crystal	space group	theory	shear elastic modulus [GPa]
cubic Rh4Mn3Mg	Im-3m, cubic	ML-DFT-r2SCAN	88